ML estimates for real and hypothetical materials

ML-DFT-r2SCAN gives Mg4Zr3Be2S12 (space group C2221) (remark: without LO-TO splitting) a highest-frequency Γ mode without LO–TO splitting of 544 cm⁻¹.